Sn13H14O3 (P-1) was studied in ML-r2SCAN+SOC, where its valence-band spin-splitting constant equals 0.000 eV Å. Within ML-r2SCAN+SOC, K5BrCl4 (R-3m) is found to have a valence-band spin-splitting constant of 0.000 eV Å. Within ML-r2SCAN+SOC, Hg3Ga2Se6 (R3) is found to have a valence-band spin-splitting constant of 0.272 eV Å. Within ML-r2SCAN+SOC, Ba₂GaO₆Sb (Fm3̄m) is found to have a valence-band spin-splitting constant of 0.000 eV Å. Within ML-r2SCAN+SOC, Br₄NaU (C2/m) is found to have a valence-band spin-splitting constant of 0.000 eV Å. Within ML-r2SCAN+SOC, BBaCsSe₃ (C2/m) is found to have a valence-band spin-splitting constant of 0.000 eV Å. BaK₂Pa₂S₇ (I4/mmm) was studied in ML-r2SCAN+SOC, where its valence-band spin-splitting constant equals 0.000 eV Å. Within ML-r2SCAN+SOC, Br₁₂Cs₃NaSn₄ (R3c) is found to have a valence-band spin-splitting constant of 0.261 eV Å. Cs2CuI3 (C2/c) was studied in ML-r2SCAN+SOC, where its valence-band spin-splitting constant equals 0.000 eV Å. Be₂Br₈CsLa (R3̄) was studied in ML-r2SCAN+SOC, where its valence-band spin-splitting constant equals 0.000 eV Å. Li₅NbO₄ (Pnma) was studied in ML-r2SCAN+SOC, where its valence-band spin-splitting constant equals 0.000 eV Å. Within ML-r2SCAN+SOC, Ba₂Bi₂O₅ (P2₁/c) is found to have a valence-band spin-splitting constant of 0.000 eV Å. GdO₄Ta (C2/c) was studied in ML-r2SCAN+SOC, where its valence-band spin-splitting constant equals 0.000 eV Å. C₂₀H₁₈F₈I₂P₄O₂ (P1̄) was studied in ML-r2SCAN+SOC, where its valence-band spin-splitting constant equals 0.000 eV Å. Within ML-r2SCAN+SOC, Bi₂InNa₃Se₆ (C2/m) is found to have a valence-band spin-splitting constant of 0.000 eV Å. Br₃FH₂Sc₂ (C2/m) was studied in ML-r2SCAN+SOC, where its valence-band spin-splitting constant equals 0.000 eV Å.